These calculated values have been blurred a little, so none is exact

compound & system & theory & charge-neutral pair binding energy [eV] \\
\hline
polar orthorhombic HfO2 & Al on Hf's site next to Y on Hf's site & approximate HSE06 & 1.69 \\